Estimated by a model fitted to DFT

Formula; Space group; System; Method; Remark; Result
BN; F-43m; Ga_B-Ge_B complex; ML-HSE06; -; binding energy of the +1 complex -0.2 eV
2H-MoS2; P63/mmc; aluminum at a molybdenum site next to rhenium at a molybdenum site; surrogate HSE06; shallow levels aren't counted; thermodynamic charge transition level (-1/-2) from the valence band 0.67 eV
germanium; -; C in place of one Ge atom next to K replacing a Ge atom; estimated HSE06; -; pair binding energy at total charge 0 1.27 eV
θ-Al2O3; C2/m; Hf on Al's site next to Li on Al's site; ML-estimated HSE06; -; binding energy (positive if they attract) (Hf_Al(+1) + Li_Al(+1) → Hf_Al–Li_Al(+2)) -0.15 eV
bulk 2H-WS2; -; substitutional Y on the W site immediately neighbouring Al substituting for W; estimated HSE06; shallow levels aren't counted; transition level above valence band (-1/-2) 0.73 eV
TiO2; P42/mnm; F in interstitial configuration carrying total charge -1, rutile; surrogate r2SCAN; -; long-range migration barrier 0.61 eV
2H-WSe2; -; S_Se-Li_i complex; ML-HSE06; -; charge-conserving binding energy for S_Se(0) + Li_i(+1) → S_Se–Li_i(+1) -0.03 eV
wurtzite GaN; -; substitutional Ti on the Ga sublattice beside F in place of one N atom; ML-HSE06; shallow levels aren't counted; +1/0 charge-state transition energy above the VBM 2.78 eV
rhombohedral LaAlO3; -; As-on-La substitution with a single O vacancy as its nearest neighbour; surrogate HSE06; -; complex binding energy for total charge +2 0.76 eV
SiO2; -; vacancy-mediated C_O (V_O partner) in the +2 charge state, α-quartz; surrogate HSE06; -; hopping barrier for long-range diffusion 3.79 eV
YOF; -; La_Y bound to a nearest-neighbour Y vacancy, q = -3, rhombohedral; ML-estimated HSE06; -; migration enthalpy 3.11 eV
MgO; -; Sn atom at an interstitial site, q = 0, rock-salt; estimated HSE06; -; rate-limiting migration barrier 0.67 eV
wurtzite AlN; P63mc; N interstitial next to N on the Al sublattice; ML-estimated HSE06; shallow levels aren't counted; +3/+2 thermodynamic level (from VBM) 0.05 eV
zinc-blende GaSb; -; nearest-neighbour configuration of the Y-on-Ga substitution and Na at a site normally held by Ga; ML-HSE06; -; neutral binding energy 0.15 eV
β-Ga2O3; -; Ge on the Ga site next to a Sb_Ga substitution; ML-estimated HSE06; -; binding energy (positive if they attract) (Ge_Ga(+1) + Sb_Ga(+2) → Ge_Ga–Sb_Ga(+3)) -0.66 eV
fluorite CaF2; -; nearest-neighbor pair of a lithium interstitial and a gallium atom occupying a calcium site; ML-estimated HSE06; -; pair binding energy (Ga_Ca(-1) + Li_i(+1) → Ga_Ca–Li_i(0)) 1.14 eV